ML-DFT-r2SCAN gives the neutral S vacancy in AgTi2S4 in Fd-3m (S-rich) an E_form of 2.43 eV. ML-r2SCAN+U predicts that the neutral S vacancy in Sr4Ni3S10 in Cmce (S-rich) has an E_form of 0.39 eV. ML-DFT-r2SCAN gives the neutral Hg vacancy in Hg3Zn7Tl4Se15 in P1 (Hg-rich) an E_form of 1.26 eV. ML-DFT-r2SCAN predicts that the neutral Hg vacancy in HgMo6S8 in R-3 (Hg-rich) has an E_form of 0.80 eV. ML-DFT (LDA) gives the neutral Pt vacancy in SrLaGe2Pt6 in Pm (Pt-rich) an E_form of 0.88 eV. ML-r2SCAN+rVV10 gives the neutral In vacancy in TlInSb2 in P-4m2 (In-rich) an E_form of 2.10 eV. ML-DFT-r2SCAN predicts that the neutral vanadium vacancy in BaVS3 in P63/mmc (V-rich) has an E_form of 4.05 eV. ML-DFT-HSE06 predicts that the neutral S vacancy in SrYAgSeS2 in Cmcm (S-rich) has an E_form of 2.90 eV.